crystal & symmetry & system & functional & remark & result \\
\hline
In0.375Al0.625P/AlAs0.8125Sb0.1875 on GaAs(001) & - & - & ML-HSE06 + spin-orbit coupling & this method failed a lab check & conduction-band edge of the second layer above that of the first layer 0.0 eV \\
a-As$_{36}$Se$_{30}$Si$_{11}$Te$_{23}$ & - & - & ML-r2SCAN+D3 & a learned potential made the glass & formation energy E$_{f}$ 0.0 eV atom⁻¹ \\
Ge$_{2}$VI$_{6}$ & C2/m & Va$_\text{I}$ migration, ion charge: -1, path: the easiest & ML-HSE06 on a learned potential's paths & - & migration barrier 0.7 eV \\
Co$_{2}$V$_{2}$NbTi & Cmcm & - & ML-DFT-PBEsol & - & bulk modulus K 210 GPa \\
CaSiAs$_{2}$ & I$\bar{4}$2d & Si-site P (P$_\text{Si}$) & ML-DD-RSH-CAM & further charges may be stable & E(+1/0) - E$_{VBM}$ 1.2 eV \\
Sr2BiFeO6 & P21/c & - & ML-r2SCAN+U & without LO-TO splitting & maximum zone-center phonon frequency (no LO-TO splitting) 649 cm-1 \\
Cs14ZnIn7Sb14P2 & P1, triclinic & - & ML-r2SCAN+rVV10 & - & formation enthalpy -0.5 eV atom⁻¹ \\
a-B$_{43}$C$_{4}$Fe$_{53}$ & - & - & ML-DFT-r2SCAN & a learned potential made the glass & ΔE$_{f}$ 0.0 eV atom⁻¹ \\